ML-r2SCAN meta-GGA predicts that Y$_4$Sc$_3$Pd$_2$ in C2/m has a plasmonic quality factor −ε$_1$/ε$_2$ at 633 nm of 0.2.
ML-r2SCAN meta-GGA gives Y$_{12}$Rh$_6$In in Im-3 a plasmonic quality factor −ε$_1$/ε$_2$ at 633 nm of 0.0.
ML-r2SCAN meta-GGA gives DyFeSi$_2$Pd$_{13}$Ru in P3m1 a plasmonic quality factor −ε$_1$/ε$_2$ at 633 nm of 0.2.
ML-r2SCAN meta-GGA predicts that La$_2$Rh$_3$NAs$_4$ in P-4m2 has a plasmonic quality factor −ε$_1$/ε$_2$ at 633 nm of 0.0.
ML-r2SCAN meta-GGA predicts that CrMnB$_2$ in Amm2 has a plasmonic quality factor −ε$_1$/ε$_2$ at 633 nm of 0.0.
ML-r2SCAN meta-GGA gives YHf$_4$Rh$_5$ in P4/mmm a plasmonic quality factor −ε$_1$/ε$_2$ at 633 nm of 0.3.
ML-r2SCAN meta-GGA gives Zr$_3$Cr$_2$NiRh$_{12}$W$_2$ in Immm a plasmonic quality factor −ε$_1$/ε$_2$ at 633 nm of 0.0.
ML-r2SCAN meta-GGA gives Ba$_3$Mg$_2$In$_7$ in R-3m a plasmonic quality factor −ε$_1$/ε$_2$ at 633 nm of 0.5.
ML-r2SCAN meta-GGA gives Ir3In3Ge4 in Im-3m a plasmonic quality factor −ε$_1$/ε$_2$ at 633 nm of 0.0.
ML-r2SCAN meta-GGA gives Ti5TaGe4 in P4/mmm a plasmonic quality factor −ε$_1$/ε$_2$ at 633 nm of 0.0.
ML-r2SCAN meta-GGA predicts that Y9Mg9ZnAg2Sn6 in P-1 has a plasmonic quality factor −ε$_1$/ε$_2$ at 633 nm of 0.0.
ML-r2SCAN meta-GGA predicts that Mg$_3$Al$_2$Ga$_4$ in C2/m has a plasmonic quality factor −ε$_1$/ε$_2$ at 633 nm of 0.2.
ML-r2SCAN meta-GGA gives ScNi$_2$Ga in Fm-3m a plasmonic quality factor −ε$_1$/ε$_2$ at 633 nm of 0.2.
ML-r2SCAN meta-GGA predicts that CaLa2NdIn in Pmn21 has a plasmonic quality factor −ε$_1$/ε$_2$ at 633 nm of 0.4.
ML-r2SCAN meta-GGA predicts that CuGe$_2$SiP$_4$ in I-42m has a plasmonic quality factor −ε$_1$/ε$_2$ at 633 nm of 0.0.
ML-r2SCAN meta-GGA gives NAu2 in P1 a plasmonic quality factor −ε$_1$/ε$_2$ at 633 nm of 0.1.